Surrogate-model predictions for materials that may not exist.

Q: What does ML-r2SCAN meta-GGA give for YAlZnNi3 (Cmmm)?
A: The lowest plasmon energy ħω_pl is 14.1 eV.